Surrogate-model predictions

[ML-predicted r²SCAN+rVV10] BaF2(110) [Fm-3m] covered by Nb5Te4(110) [I4/m] (remark: this method failed a lab check: work of separation): work of separation = 0.4 J m-2
[ML-predicted r²SCAN+rVV10] Pd2Si(0001) [P-62m] covered by V3Ge(111) [Pm-3n]: work of separation = 4.65 J m-2
[ML-predicted r²SCAN+rVV10] Fm-3m YPo(100) on Fd-3m Y2Ti2O7(100) (remark: this method failed a lab check: work of separation): work of separation = 1.21 J m-2
[ML-predicted r²SCAN+rVV10] ZnSnF6(01-12) [R-3] covered by LaZn(110) [Pm-3m] (remark: this method failed a lab check: work of separation): work of separation = 3.47 J m-2
[ML-predicted r²SCAN+rVV10] Co(111) [Fm-3m] covered by ThRh3(111) [Pm-3m]: work of separation = 3.75 J m-2
[ML-predicted r²SCAN+rVV10] SrTiO3(100) [Pm-3m] covered by MgAs4(101) [P4_12_12]: work of separation = 0.88 J m-2
[ML-predicted r²SCAN+rVV10] LaCuO3(11-20) [R-3c] covered by ScB12(110) [Fm-3m]: work of separation = 4.44 J m-2
[ML-predicted r²SCAN+rVV10] HfZrO4(110) [P-1] [baddeleyite (110)] covered by TiTe2(0001) [P-3m1] (remark: this method failed a lab check: work of separation): work of separation = 0.45 J m-2
[ML-predicted r²SCAN+rVV10] Ta2O5(110) [C2/c] covered by NbGa3(001) [I4/mmm] (remark: this method failed a lab check: work of separation): work of separation = 1.18 J m-2
[ML-predicted r²SCAN+rVV10] Pm-3m AuZn(100) on F-43m BAs(100) (remark: this method failed a lab check: work of separation): work of separation = 2.04 J m-2
[ML-predicted r²SCAN+rVV10] I-42d CaGeN2(001) on F-43m ScAuSn(110): work of separation = 2.05 J m-2
[ML-predicted r²SCAN+rVV10] P63/mmc Pt2Si3(0001) on Fd-3m NdMg2(111): work of separation = 3.03 J m-2